Approximate values: calculated results with some random noise added.

In the case of the La–Si complex (La(Hf)–Si(Hf)) in HfO2 (hafnium dioxide) (Pca21), the metastable E_CBM - E(2-/-) from approximate HSE06 is about 0.9 eV.
The table lists the approximate PBE0 E(-/0) - E_VBM for the Be–Be complex (Be(B)–Be(B)) in h-boron nitride (P63/mmc) as about 1.0 eV.
Within approximate r2SCAN with hybrid band edges, the valence band discontinuity (hole barrier) for amorphous La0.6B0.4O1.5 on top of GaN (remark: a learned potential made the glass) comes to about 1.07 eV.
Approximate r2SCAN with HSE06 band edges puts the Schottky barrier to the valence band for Pt in contact with ZnS(110) (remark: this method failed a lab check: a barrier's change between two contacts on one III–V crystal; this method failed a lab check: a barrier's change between two nitrides or other such compounds on Si or Ge) at about 2.14 eV.
Result for the C–Y complex (C(O)–Y(Al)) in corundum (aluminium oxide) (remark: C_O–Y_Al(+6) may not be converged; the host may rearrange around C_O–Y_Al(+6)), approximate HSE06 level, metastable E_CBM - E(5+/6+): about 6.6 eV.
The approximate HSE06 + spin-orbit coupling data give the hole barrier from Al0.0625Ga0.9375Sb into In0.25Al0.75As0.3125Sb0.6875 for Al0.0625Ga0.9375Sb/In0.25Al0.75As0.3125Sb0.6875 on GaSb(001) as about 0.26 eV.
For Al0.0625Ga0.9375N/In0.125Al0.375Ga0.5N on a (0001) GaN substrate (remark: this method failed a lab check: barrier for holes), the hole barrier from Al0.0625Ga0.9375N into In0.125Al0.375Ga0.5N at the approximate HSE06 + spin-orbit coupling level of theory is about -0.1 eV.
Within approximate LDA (VASP), the E_seg per defect for the Co Σ3(111) GB with N substituting for Co at the tight site in a 4× supercell comes to about 2.09 eV.
Question: For the Ge–S complex (Ge(Ga)–S(N)) in wurtzite gallium(III) nitride (remark: at or just beyond a band edge in HSE06), what is the E(0/2+) - E_VBM in approximate r2SCAN? Answer: about 2.9 eV.
The value we adopt for the approximate HSE06 + spin-orbit coupling hole barrier from InAs into In0.0625Ga0.9375Sb of InAs/In0.0625Ga0.9375Sb on a (001) GaSb substrate is about -0.7 eV.
For reference, the approximate r2SCAN (VASP, relaxed) segregation energy E_seg from the bulk for the phosphorus dopant at void site 1, surrounded by 3 Ti and 6 Si atoms, in an amorphous Ti0.50Si0.50 contact layer on silicon (wide sample 1) is 0.42 eV.
Density functional theory with approximate r2SCAN puts the ΔE vs. main interface site (In site, In0.5Ga0.5P atomic layer 8) for germanium incorporated on aluminum, gallium or indium sites at the interface between In0.5Al0.5P and the In0.5Ga0.5P(001) substrate (1.55×10¹⁴ cm⁻²) at -0.03 eV.
According to approximate r2SCAN with HSE06 band edges, the Schottky barrier to the conduction band for RhGa in contact with 4H-SiC(0001) (remark: this method failed its lab check) equals about 1.84 eV.
